Estimated by a model fitted to DFT

1. tetragonal Ni$_{3}$P(100)/rhombohedral CuGaO$_{2}$(01$\bar{1}$2) stack: ML-estimated r2SCAN+rVV10 (remark: this method failed a lab check: work of separation) work of separation per unit area 1.35 J m⁻²
2. tetragonal PdHg(110)/orthorhombic YCuS$_{2}$(001) stack: ML-estimated r2SCAN+rVV10 (remark: this method failed a lab check: work of separation) work of separation per unit area 0.82 J m⁻²
3. post-perovskite CaPtO$_{3}$(010)/rhombohedral Sr$_{2}$NBr(10$\bar{1}$4) stack: ML-estimated r2SCAN+rVV10 work of separation per unit area 2.26 J m⁻²
4. hexagonal Tb(10$\bar{1}$0)/cubic RbH(100) stack: ML-estimated r2SCAN+rVV10 (remark: this method failed a lab check: work of separation) work of separation per unit area 0.59 J m⁻²
5. P6/mmm NdGa2(0001) on P-1 HfZrO4(110) [baddeleyite (110)]: ML-estimated r2SCAN+rVV10 (remark: this method failed a lab check: work of separation) work of separation per unit area 1.85 J m⁻²
6. tetragonal Cu$_{2}$ZnGeSe$_{4}$(001)/orthorhombic Ca$_{2}$SnO$_{4}$(010) stack: ML-estimated r2SCAN+rVV10 work of separation per unit area 1.14 J m⁻²
7. monoclinic TiO(20$\bar{1}$)/trigonal Sc$_{2}$C(0001) stack: ML-estimated r2SCAN+rVV10 work of separation per unit area 1.98 J m⁻²
8. TiO$_{2}$(101) [I4$_{1}$/amd]/orthorhombic TlAgTe(101) stack: ML-estimated r2SCAN+rVV10 work of separation per unit area 0.42 J m⁻²
9. tetragonal Hf$_{2}$Si(001)/monoclinic ZrO$_{2}$(11$\bar{1}$) stack: ML-estimated r2SCAN+rVV10 (remark: this method failed a lab check: work of separation) work of separation per unit area 2.63 J m⁻²
10. wurtzite-stannite Cu$_{2}$HgSiS$_{4}$(010)/orthorhombic ZnGeN$_{2}$(100) stack: ML-estimated r2SCAN+rVV10 work of separation per unit area 0.89 J m⁻²
11. rhombohedral CaCN$_{2}$(11$\bar{2}$0)/cubic ZnS(110) stack: ML-estimated r2SCAN+rVV10 work of separation per unit area 0.79 J m⁻²
12. Pm-3m NbIr3(110) on P63/mcm Zr5Ge3(10-10): ML-estimated r2SCAN+rVV10 work of separation per unit area 5.4 J m⁻²